Estimated by a model fitted to DFT

Within ML-estimated r2SCAN+rVV10, the tetragonal MoO2 (100)/tetragonal TaAs (101) interface is found to have a work of interfacial separation of 1.47 J m⁻². the cubic FeNi3 (100)/face-centered cubic Au (111) interface was studied in ML-estimated r2SCAN+rVV10, where its work of interfacial separation equals 3.54 J m⁻². the monoclinic TaSb2 (10-1)/1T-PtTe2 (0001) interface was studied in ML-estimated r2SCAN+rVV10, where its work of interfacial separation equals 0.43 J m⁻². P2/c InNbO4(010) on P63mc GaN(10-10) was studied in ML-estimated r2SCAN+rVV10, where its work of interfacial separation equals 2.21 J m⁻². Within ML-estimated r2SCAN+rVV10, the orthorhombic Ti9Se2 (010)/tetragonal Fe2B (101) interface is found to have a work of interfacial separation of 3.24 J m⁻². Within ML-estimated r2SCAN+rVV10, the rhombohedral HgIn (01-12)/CaCu5-type ThIr5 (10-10) interface is found to have a work of interfacial separation of 2.52 J m⁻². the tetragonal Ta5Si3 (101)/orthorhombic Hf3AlN (001) interface was studied in ML-estimated r2SCAN+rVV10, where its work of interfacial separation equals 4.25 J m⁻². Within ML-estimated r2SCAN+rVV10, the tetragonal TiAl (001)/hexagonal YSi2 (11-20) interface is found to have a work of interfacial separation of 3.27 J m⁻². the body-centered cubic Ta (110)/rhombohedral Bi3Se4 (0001) interface was studied in ML-estimated r2SCAN+rVV10, where its work of interfacial separation equals 3.32 J m⁻². the orthorhombic MoP2 (010)/orthorhombic KAuO2 (011) interface was studied in ML-estimated r2SCAN+rVV10 (remark: this method failed a lab check: work of separation), where its work of interfacial separation equals 0.64 J m⁻². the tetragonal CuAu (101)/body-centered cubic K (100) interface was studied in ML-estimated r2SCAN+rVV10, where its work of interfacial separation equals 1.26 J m⁻². the cubic Ir (111)/delafossite PtCoO2 (01-12) interface was studied in ML-estimated r2SCAN+rVV10, where its work of interfacial separation equals 2.86 J m⁻². the tetragonal NbP (101)/orthorhombic LiC (101) interface was studied in ML-estimated r2SCAN+rVV10 (remark: this method failed a lab check: work of separation), where its work of interfacial separation equals 0.98 J m⁻². Within ML-estimated r2SCAN+rVV10, P213 PdGa(111) on C2/m Ni3Sn4(001) is found to have a work of interfacial separation of 2.55 J m⁻². Within ML-estimated r2SCAN+rVV10, the orthorhombic Nb2C (100)/cubic LaCd (110) interface is found to have a work of interfacial separation of 2.51 J m⁻². Within ML-estimated r2SCAN+rVV10, CoAl (110) in contact with SiC (10−10) (4H structure) (remark: this method failed its lab check) is found to have a work of separation (WoS) of 2.97 J m⁻².